## C14H15Cl2N3Hg (space group P-1)
ML-r2SCAN+rVV10 shifted to the HSE06 gap results
predicted energy difference ΔE (absorption onset minus band gap): 0.09 eV

## YBi2AlO6 (space group P21/c)
ML-r2SCAN shifted to the HSE06 gap + SOC results
predicted energy difference ΔE (absorption onset minus band gap): 0.14 eV

## TlSb3O4Cl2 (space group Amm2, No. 38)
ML-r2SCAN+rVV10 shifted to the HSE06 gap results
predicted energy difference ΔE (absorption onset minus band gap): 0.52 eV

## C8H6BrOS (space group P2_12_12_1, No. 19)
ML-r2SCAN+rVV10 shifted to the HSE06 gap results
predicted energy difference ΔE (absorption onset minus band gap): 0.05 eV

## Na3Ca2WO6 (space group C2/m, No. 12)
ML-r2SCAN+U+rVV10 shifted to the HSE06 gap results
predicted energy difference ΔE (absorption onset minus band gap): 0.17 eV

## SbB3S6 (space group P1)
ML-r2SCAN shifted to the HSE06 gap results
predicted energy difference ΔE (absorption onset minus band gap): 0.24 eV

## HgC4N2H4I2 (space group C2/m)
ML-r2SCAN+rVV10 shifted to the HSE06 gap results
predicted energy difference ΔE (absorption onset minus band gap): 0.28 eV

## C8F8BrGaO (space group P-1, No. 2)
ML-r2SCAN+rVV10 shifted to the HSE06 gap results
predicted energy difference ΔE (absorption onset minus band gap): 0.10 eV

## MgNi4O5 (space group C2/m, No. 12)
ML-r2SCAN+U shifted to the HSE06 gap results
predicted energy difference ΔE (absorption onset minus band gap): 0.35 eV

## BiPCl10 (space group P-1)
ML-r2SCAN+rVV10 shifted to the HSE06 gap results
predicted energy difference ΔE (absorption onset minus band gap): 0.11 eV

## ordered Ba0.5Sr1.5CdF6 (space group Cmce, No. 64)
ML-r2SCAN shifted to the HSE06 gap results
predicted energy difference ΔE (absorption onset minus band gap): 0.67 eV

## ordered CuSn0.5Ge0.5S2 (space group Ama2, No. 40)
ML-r2SCAN shifted to the HSE06 gap results
predicted energy difference ΔE (absorption onset minus band gap): 0.21 eV

## MgCuP3F13 (space group P2_1/c, No. 14)
ML-r2SCAN shifted to the HSE06 gap results
predicted energy difference ΔE (absorption onset minus band gap): 0.05 eV

## YAl(BO3)2 (space group R-3, No. 148)
ML-r2SCAN shifted to the HSE06 gap results
predicted energy difference ΔE (absorption onset minus band gap): 0.17 eV

## KNbF6 (space group Fm-3m, No. 225)
ML-r2SCAN+rVV10 shifted to the HSE06 gap results
predicted energy difference ΔE (absorption onset minus band gap): 0.12 eV

## Cl4K2SbAs (space group P-6m2, No. 187)
ML-r2SCAN+rVV10 shifted to the HSE06 gap results
predicted energy difference ΔE (absorption onset minus band gap): 0.23 eV

## SrCoN3 (space group C2/m, No. 12)
ML-r2SCAN shifted to the HSE06 gap results
predicted energy difference ΔE (absorption onset minus band gap): 0.12 eV

## Ba2Sr(AsO4)2 (space group R-3m)
ML-r2SCAN shifted to the HSE06 gap results
predicted energy difference ΔE (absorption onset minus band gap): 0.36 eV

## Li2NaAs (space group P6_3/mmc, No. 194)
ML-r2SCAN shifted to the HSE06 gap + SOC results
predicted energy difference ΔE (absorption onset minus band gap): 0.42 eV

## Cs2Pu2O7 (space group C2/m, No. 12)
ML-r2SCAN shifted to the HSE06 gap results
predicted energy difference ΔE (absorption onset minus band gap): 0.13 eV

## ScPaGe2O8 (space group I-4m2, No. 119)
ML-r2SCAN shifted to the HSE06 gap + SOC results
predicted energy difference ΔE (absorption onset minus band gap): 0.09 eV

## GeIrTe (space group P2_1, No. 4)
ML-r2SCAN shifted to the HSE06 gap results
predicted energy difference ΔE (absorption onset minus band gap): 0.25 eV

## CsZnScS3 (space group P-1)
ML-r2SCAN shifted to the HSE06 gap results
predicted energy difference ΔE (absorption onset minus band gap): 0.19 eV

## Cs2SnHo2O6 (space group P-3m1)
ML-r2SCAN shifted to the HSE06 gap results
remark: 4f levels left out
predicted energy difference ΔE (absorption onset minus band gap): 0.34 eV